Estimates, from a fitted model

# ML-estimated bulk modulus [GPa]; ML-estimated highest phonon frequency [THz]
PbK4Br6 13.3, 4.38
PdCuO2 156, 19.6
TiCd0.7Fe0.3O3 178, 22.3
Hf2N3 241, 21.9
RuO3 87, 24.2
Yb3RbF10 (P6_3mc, no. 186) 61, 16.3
CaGd2Co2O7 158, 20.6
Al2BaC2 (P-3m1, no. 164) 105, 17.7
MnMoS4 (I41md) 42.7, 14.1
P2Pt2O7 (Fd-3m, no. 227) 55, 33.5
HGdTe2O8 95, 41.3
BaF3Rb 38.0, 8.62
GaSm (Pm-3m, no. 221) 62, 5.40
MoPrO4 119, 24.1
Zr3GeC2 177, 18.0
Mn2Tl1.91Cd0.09O7 205, 20.7
C2NSBr2F 8.0, 56.5
Lu(ClO3)3 27.2, 33.5
RbI0.5Br0.5 12.6, 2.70
Hf3P0.7Ta0.3Fe8 173, 11.8
Cu2NF (I4_1/amd, no. 141) 74, 22.8
SnNbCN 150, 28.7
La5S7 82, 8.54
Cs2Pb0.98Eu0.02O3 36.4, 18.0
GeV2O7 49.8, 30.7
Ag3C 101, 17.6
FePtV6 215, 10.4
SrGe3O7 103, 28.1
Yb11Si10 78, 10.1
In0.539Nb3Te3.2O0.8 79, 14.9
FeCa2H6 62, 53.4
In2Zn3Ce6Te12Se3 42.2, 6.37